Estimates from a network trained on simulations

At the ML-r²SCAN+rVV10 level, CaTi3Hg2Se3O18 [P312] shows an incompressibility of 106 GPa.
At the ML-HSE06 level, a substitutional Al impurity in cubic Si [Fd3̄m] (remark: further charges may be stable) shows an ε(-/0) − E_v of 0.06 eV.
At the ML-r²SCAN level, Sr3Nb2SbO9 [R32] shows an E_form of -2.80 eV per atom.
According to ML-r²SCAN, triclinic Nb₃Al₉Cu₂Ni₈ [P1] has a modulus of rigidity of 89 GPa.
At the ML-HSE06 level, orthorhombic NiPtO₃ [Pna2₁] shows a predicted bandgap energy of 2.75 eV.
According to ML-r²SCAN, monoclinic Co₂Cu₂Ag [C2/m] has an E_form of 0.16 eV per atom.
At the ML-r²SCAN+rVV10 level, Co in dilute solid solution in monoclinic Sb [C2/m] shows a solution enthalpy referenced to the pure solute element of 1.27 eV.
According to ML-r²SCAN, monoclinic Au₂HfP₃ [C2/m] has a plasma frequency of 3.22 eV.
According to ML-r²SCAN+rVV10, the (100) orthorhombic Rb₂GeF₄ surface [Pnma] has a γ_surf of 0.26 J/m2.
According to ML-r²SCAN+rVV10, glassy Si–B–N–H (54 at.% Si, 5 at.% B, 17 at.% N and 24 at.% H, 2.081 g/cc) (remark: a learned potential made the glass) has a Young modulus of 87 GPa.
At the ML-r²SCAN level, the (011̄2) rhombohedral TiVO₃ surface [R3̄] shows a valence band maximum below the vacuum level of 3.52 eV.
According to ML-r²SCAN, tetragonal SrCuSc [P4/nmm] has a plasma frequency of 3.14 eV.
At the ML-r²SCAN+rVV10 level, the Sb(0001)/B-terminated Ta₂B(001) interface (remark: this method failed a lab check) shows a separation work of 1.40 J/m2.
According to ML-r²SCAN+rVV10, glassy W₀.₆₃Na₀.₃₇O₂.₀₇₅ (remark: a learned potential made the glass) has a Young modulus of 33.8 GPa.
According to ML-r²SCAN+rVV10, Na4Li3Ta3Tl2S12 [P21/c] has a m_e* of 2.49 m₀.
At the ML-r²SCAN+rVV10 with HSE06 band edges level, cubic RbMnF₃(100) grown on orthorhombic Cs₂P₃(111) shows a VBO (RbMnF₃ relative to Cs₂P₃) of -2.70 eV.